CsGaTe2 (P63mc, #186) by ML-r²SCAN (remark: without LO-TO splitting) → ω_max(Γ) 231 cm-1
Zn2Sb2O7 (P1, #1) by ML-r²SCAN → conduction-band effective mass 0.266 m_0